{"compound": "TiFe5", "space_group": "Cmmm", "system": "(061) surface", "method": "ML-r2SCAN", "adsorption energy of H₂O calculated with the r²SCAN functional [eV]": -0.8}
{"compound": "single-layer α-In₂Se₃ (tetrahedral In down) supported on Ag (100)", "method": "ML-r2SCAN+rVV10", "unrelaxed work of separation W_sep [J/m2]": 0.6}
{"compound": "a-Si₀.₇₂C₀.₁₈N₀.₁ (2.320 g/cc)", "method": "ML-r2SCAN", "remark": "a learned potential made the glass", "ε_s": 16}
{"compound": "Li₃NSeO₃", "space_group": "R3c", "system": "Oᵢ defect", "method": "ML-HSE06", "remark": "further charges may be stable", "(0/-) thermodynamic transition level above the valence band edge [eV]": 3.3}
{"compound": "Sr₄RhSb₃O₁₃", "space_group": "R3m", "method": "ML-r2SCAN", "directionally averaged lattice thermal conductivity κ_l at 300 K for a monoisotopic composition (Peierls–Boltzmann equation, r2SCAN) [W/(m K)]": 2.1}
{"compound": "a-B₂O₃-SiO₂-P₂O₅ (32.1 mol% B₂O₃ and 10.7 mol% P₂O₅, balance SiO₂)", "method": "ML-r2SCAN", "remark": "a learned potential made the glass", "ε_s": 3.8}
{"compound": "Y₃Al₁₃In₃N₁₉", "space_group": "P2₁/m", "system": "carriers: holes", "method": "ML-HSE06 with spin-orbit coupling where it matters, averaged at 300 K, over all directions", "average hole effective mass (HSE06) [m₀]": 1.7}
{"compound": "HfZrOsMg₂Al", "space_group": "Cm", "method": "ML-r2SCAN", "modulus of rigidity [GPa]": 51}
{"compound": "LiCu₂Ag₂SbO₆", "space_group": "I4₁/acd", "system": "V_Li defect, growth conditions most conducive to defect formation", "method": "ML-r2SCAN with HSE06 band edges", "remark": "further charges may be stable", "formation energy with the Fermi level at midgap [eV]": 0.7}
{"compound": "Immm K2PtS2(011) on Fd-3m Si(100), fit 2", "method": "ML-r2SCAN+rVV10 with HSE06 band edges", "valence band offset E_v(film) − E_v(substrate) [eV]": -1.1}
{"compound": "Ag₂AlBSe₄", "space_group": "I4̄", "system": "Si_Al defect, growth conditions most conducive to defect formation", "method": "ML-r2SCAN with HSE06 band edges", "remark": "further charges may be stable", "formation energy with the Fermi level at midgap [eV]": 1.1}
{"compound": "SmCo₃B₂", "space_group": "P6/mmm", "method": "ML-r2SCAN", "plasma frequency ω_p [eV]": 3.3}